Surrogate-model predictions

The nearest-neighbour pair of N at an interstitial site and one S atom in place of a host Si atom in 4H-SiC (space group P63mc) was studied in ML-HSE06 (remark: shallow levels aren't counted), where its transition level for +1/0 relative to the VBM equals 2.36 eV.
Within estimated HSE06, the nearest-neighbour configuration of one Na atom in place of a host Hf atom and a single Nb atom replacing Hf in polar orthorhombic HfO2 (space group Pca21) is found to have a binding energy associated with Na_Hf(-3) + Nb_Hf(+1) → Na_Hf–Nb_Hf(-2) of 0.83 eV.